Estimates for ideal, clean interfaces

Compound, Functional, Remark, Result
Ag(001) on LiTaO3(10−10) (lithium niobate structure), ML-predicted r²SCAN+rVV10, this method failed a lab check: a work of adhesion's change between two substrates, interfacial cleavage energy 0.6 J m⁻²
hexagonal ruthenium(10-11) on β′-NbRu(101), ML-predicted r²SCAN+rVV10, -, work of separation (WoS) 6 J m⁻²